Machine-learning estimates, not calculations

According to surrogate r²SCAN+rVV10, P-3m1 HfTe2(0001) on Pmmn Cu3Al(100) has an interface separation energy of 0.77 J/m2. According to surrogate r²SCAN+rVV10, a P4₂/mnm MoO₂ (001)/Fm3̄m MgS (100) junction (remark: this method failed a lab check: work of separation) has an interface separation energy of 0.8 J/m2. According to surrogate r²SCAN+rVV10, a film of RuAl (110) on Sr-ended orthorhombic perovskite-structured SrSnO₃ (010) (remark: this method failed a lab check: a work of adhesion's change between two substrates) has a work of interfacial separation per unit area of 0.91 J/m2. At the surrogate r²SCAN+rVV10 level, a P3̄m1 CaCd₂Sb₂ (101̄1)/P2₁/m HfSe₃ (001) junction shows an interface separation energy of 0.47 J/m2. According to surrogate r²SCAN+rVV10, a film of NiAl (110) on thortveitite-structured Y₂Si₂O₇ (110) (remark: this method failed a lab check: a work of adhesion's change between two substrates) has a work of interfacial separation per unit area of 0.98 J/m2. According to surrogate r²SCAN+rVV10, a Pnma Sb₂Se₃ (100)/P4̄m2 AlInAs₂ (001) [zincblende (100)] junction has an interface separation energy of 0.29 J/m2. According to surrogate r²SCAN+rVV10, a film of Pb (001) on rhombohedral MoB2-structured MoB₂ (011̄2) (remark: this method has passed no lab check, and failed one on pairs that react) has a work of interfacial separation per unit area of 1.9 J/m2. At the surrogate r²SCAN+rVV10 level, a Pm3̄m HoRh (111)/Pm3̄m BaSnO₃ (110) junction (remark: this method failed a lab check: work of separation) shows an interface separation energy of 2.67 J/m2. At the surrogate r²SCAN+rVV10 level, a film of Pd (001) on rock salt-structured HfC (001) (remark: this method has passed no lab check, and failed one on pairs that react) shows a work of interfacial separation per unit area of 3.15 J/m2. At the surrogate r²SCAN+rVV10 level, Fm-3m Au(100) on Im-3m Fe(100) shows an interface separation energy of 4 J/m2. According to surrogate r²SCAN+rVV10, a Pnma LaInO₃ (001)/P6̄2m SrP (101̄0) junction has an interface separation energy of 1.82 J/m2. At the surrogate r²SCAN+rVV10 level, a Fddd TiGe₂ (001)/P6₃/mmc LaSeF (0001) junction (remark: this method failed a lab check: work of separation) shows an interface separation energy of 1.15 J/m2.